Formula  Space group  System  Method  E_vac − E_VBM [eV]
Ba2SnTe2S2  P21/m  (10-1) surface, from the bulk band edges  ML-r²SCAN+rVV10  4.25